Formula	Symmetry	Case	Functional	Remark	Result
zinc metavanadate	#12	Fe substitutional on Zn	ML-r²SCAN with HSE06 band edges	further charges may be stable	(+/0) level relative to the valence band maximum 2.44 eV
BaSc$_2$Ge$_2$O$_8$	#14	N substitutional on O, at the defect's most favorable μ limit	ML-r²SCAN with HSE06 band edges	further charges may be stable	formation energy with the Fermi level at midgap 2.74 eV
non-crystalline Ge$_{35}$Sb$_7$Se$_{58}$	-	-	an ML model of a learned potential	-	mass density ρ$_m$ 4.57 g/cc
TiCo$_2$Ga on a silicon(111) substrate, with segregated Sn	-	-	ML-r²SCAN with HSE06 band edges	this method failed a lab check	electron Schottky barrier 0.38 eV
non-crystalline Ti$_{53}$Ge$_{25}$Te$_{22}$	-	-	ML-DFT (r2SCAN)	a learned potential made the glass	DC dielectric constant 18.6
Y$_3$CoIr$_8$	#166	-	ML-DFT (r2SCAN)	-	bulk modulus B$_0$ 225 GPa
germanium covered by amorphous TbO$_{0.91}$N$_{0.39}$	-	-	ML-r²SCAN with hybrid band edges	a learned potential made the glass; this method failed a lab check; 4f levels left out	conduction band offset (barrier for electrons) 1.63 eV
non-crystalline Si$_{0.51}$Sr$_{0.49}$O$_{0.755}$N$_{0.503}$	-	-	ML-DFT (r2SCAN)	a learned potential made the glass	formation energy per atom (ΔE$_f$) -2.34 eV atom⁻¹
Ni$_5$Ga$_3$ on an α-Ga$_2$O$_3$(0001) substrate	-	-	ML-DFT (r2SCAN)	-	specific interface energy γ$_i$ 1.49 J m-2
K$_6$O$_2$IBr	#123	-	ML-r²SCAN+rVV10	without LO-TO splitting	highest phonon wavenumber at q = 0 (without LO–TO splitting) 318 cm^-1
C$_7$H$_{10}$FO$_7$PS	#2	-	ML-r²SCAN+rVV10	-	hole effective mass 10.9 m_e
WMoS$_4$	#187	N substitutional on S	ML-r²SCAN+rVV10 with HSE06 band edges	further charges may be stable	(0/−) level relative to the valence band maximum 0.19 eV